Estimates, from a fitted model

Columns: ML-estimated band gap [eV]; ML-estimated rigidity modulus [GPa]; ML-estimated bulk modulus [GPa]; ML-estimated formation enthalpy [eV atom⁻¹]; ML-estimated room-temperature thermal conductivity [W/(m K)]
CsLu7Se0.88S10.12, 2.17 29.2 58 -2.24 1.8
LaBSe3, 2.12 20.2 49.1 -1.28 1.3
CsAl0.18W1.82O6, 3.35 38.3 75 -2.33 1.7
KHoO2, 5.96 56 86 -3.10 5.3
Sr2ZnAsP, 1.40 31.1 49.7 -1.05 1.6
Sr2GeO3F2, 5.56 37.6 75 -3.22 2.2
Sb1.7Cu0.3S3, 1.18 17.4 32.0 -0.29 1.1
MnZnS2, 3.35 24.3 65 -1.02 5.0
RuSi0.7P0.3, 0.46 102 216 -0.60 21
Li1.85Sn1.02Zn0.848S4.07Hg0.212, 2.68 18.7 42.7 -0.98 2.6
Dy0.3O11Pr1.7S4, 4.97 20.6 37.8 -2.22 1.6
In0.85W0.15O2, 3.33 66 179 -1.89 3.4
Ca4Tb2As2P2O17, 5.57 48.6 105 -3.02 1.8
Ba3Ho0.8Dy1.2O5I2 [I4/mmm], 4.32 26.9 53 -3.18 1.4
Cu2Sn0.51Si0.49S3, 1.50 30.0 77 -0.49 1.6
RbCe2FeSe4, 1.26 17.7 37.5 -1.72 1.0
EuLiP0.97V0.03Se4, 1.88 13.3 28.2 -1.10 1.2
KScS2O8 [Pnma], 6.12 23.6 31.8 -2.30 2.8
Li0.5Na0.5Zn2GaO4, 3.76 38.5 103 -2.01 6.9
CEu3(TeCl3)2, 2.46 12.7 28.2 -1.86 0.8
TlHgCl3, 3.43 7.9 20.4 -0.93 0.34
Li2Ag2GeS4, 2.78 17.1 43.6 -0.73 0.9
NaGe3As3, 1.64 15.5 27.8 -0.20 2.2
NaHo(SO3)2, 5.75 24.5 48.7 -2.25 1.8
GeTe0.08Se0.92, 0.98 18.4 35.4 -0.27 1.0
TeBr2, 1.91 7.5 13.2 -0.32 1.0
Ba2CSbO6, 4.12 34.2 76 -2.46 1.9
Na3Zn0.9Ni0.1B5O10, 3.03 26.0 48.2 -2.47 2.6
Y3BTeO9, 4.32 63 145 -3.05 2.2
NaYbZn3W3O14, 3.47 46.8 117 -2.38 2.3
K7TaAs3.28P0.72, 1.19 8.9 18.9 -0.62 0.77
KB5HgO9, 3.27 23.2 41.9 -2.37 2.8